Estimated by a model fitted to DFT

monoclinic HfO2, La_Hf-Te_O complex by ML-predicted HSE06 -> binding energy of the +7 complex 1.55 eV